a-SiO₂/aluminum oxide/a-HfO₂ heterostructure with an interlayer cation sheet density of 3.6×10¹⁴ cm⁻² / ML-r²SCAN (remark: a learned potential made the glass; this method failed a lab check; the HfO2 is largely crystalline) / shift in threshold voltage: 0.20 V